Surrogate-model predictions

formula & space group & case & theory & result \\
\hline
α-Al$_2$O$_3$ & - & Mg–B defect pair ($\mathrm{Mg_{Al}}$–$\mathrm{B_{Al}}$) & ML-predicted hybrid DFT (HSE06) & binding energy (positive if they attract) (B_Al(+2) + Mg_Al(0) → B_Al–Mg_Al(+2)) 0.72 eV \\
diamond cubic Si & Fd$\bar{3}$m & Zr–Zn defect pair ($\mathrm{Zr_{Si}}$–$\mathrm{Zn_{Si}}$) & estimated hybrid DFT (HSE06) & binding energy (positive if they attract) (Zn_Si(0) + Zr_Si(0) → Zn_Si–Zr_Si(0)) 0.85 eV \\
wurtzite GaN & P6$_3$mc & N–Ca defect pair ($\mathrm{N_{i}}$–$\mathrm{Ca_{Ga}}$) & estimated hybrid DFT (HSE06) & binding energy (positive if they attract) (between neutral defects) 2.41 eV \\
4H-SiC & P6$_3$mc & defect pair of a vanadium interstitial and a Be interstitial & ML-estimated hybrid DFT (HSE06) & binding energy (positive if they attract) (between neutral defects) 1.33 eV \\
InGaZnO$_4$ & P2/m & Sr–Ga defect pair ($\mathrm{Sr_{Zn}}$–$\mathrm{Ga_{In}}$), modeled as an ordered alloy & ML-estimated hybrid DFT (HSE06) & binding energy (positive if they attract) (between neutral defects) 0.17 eV \\
monoclinic ZrO$_2$ & - & In–Ca defect pair ($\mathrm{In_{Zr}}$–$\mathrm{Ca_{Zr}}$) & surrogate hybrid DFT (HSE06) & binding energy (positive if they attract) (Ca_Zr(0) + In_Zr(0) → Ca_Zr–In_Zr(0)) 0.82 eV \\
diamond-cubic Ge & Fd-3m & H on Ge's site next to interstitial Be & ML-hybrid DFT (HSE06) & binding energy (positive if they attract) (Fermi level at the valence band's top) 2.29 eV \\
sinoite (Si$_2$N$_2$O) & - & Se–S defect pair ($\mathrm{Se_{O}}$–$\mathrm{S_{O}}$) & surrogate hybrid DFT (HSE06) & binding energy (positive if they attract) (S_O(0) + Se_O(0) → S_O–Se_O(0)) 0.11 eV \\
bixbyite Y$_2$O$_3$ & - & Na–Ge defect pair ($\mathrm{Na_{i}}$–$\mathrm{Ge_{Y}}$) & ML-predicted hybrid DFT (HSE06) & binding energy (positive if they attract) (Ge_Y(+1) + Na_i(+1) → Ge_Y–Na_i(+2)) 0.26 eV \\
β-Ga2O3 & C2/m & Ca on Ga's site next to Sb on Ga's site & ML-estimated hybrid DFT (HSE06) & binding energy (positive if they attract) (Ca_Ga(-1) + Sb_Ga(+2) → Ca_Ga–Sb_Ga(+1)) 0.91 eV \\
zinc-blende GaP & - & W–F defect pair ($\mathrm{W_{Ga}}$–$\mathrm{F_{P}}$) & surrogate hybrid DFT (HSE06) & binding energy (positive if they attract) (between neutral defects) 1.23 eV \\
zinc-blende CdTe & F$\bar{4}$3m & defect pair of a vanadium interstitial and a Co interstitial & ML-predicted hybrid DFT (HSE06) & binding energy (positive if they attract) (Co_i(+1) + vanadium_i(0) → Co_i–vanadium_i(+1)) 0.32 eV \\
2H-MoS$_2$ & - & N–Ga defect pair ($\mathrm{N_{S}}$–$\mathrm{Ga_{Mo}}$) & ML-hybrid DFT (HSE06) & binding energy (positive if they attract) (Ga_Mo(-1) + N_S(-1) → Ga_Mo–N_S(-2)) -0.17 eV \\
zinc-blende SiGe & - & defect pair of vanadium incorporated on the Ge sublattice and P incorporated on the Ge sublattice, modeled as an ordered alloy & ML-estimated hybrid DFT (HSE06) & binding energy (positive if they attract) (P_Ge(+1) + vanadium_Ge(+1) → P_Ge–vanadium_Ge(+2)) -0.21 eV \\
bixbyite In$_2$O$_3$ & - & Cl–Al defect pair ($\mathrm{Cl_{O}}$–$\mathrm{Al_{In}}$) & estimated hybrid DFT (HSE06) & binding energy (positive if they attract) (Al_In(0) + Cl_O(+1) → Al_In–Cl_O(+1)) 0.38 eV \\
beta-Si3N4 & P63/m & Ga on Si's site next to Si on N's site & estimated hybrid DFT (HSE06) & binding energy (positive if they attract) (Ga_Si(0) + Si_N(+1) → Ga_Si–Si_N(+1)) 2.18 eV \\